Approximate values from a learned model for real and hypothetical materials (not first-principles results)

* Ti2NbBC2O (space group P3m1): ML-DFT (r2SCAN) (remark: without LO-TO splitting) top zone-centre optical mode 815 cm^-1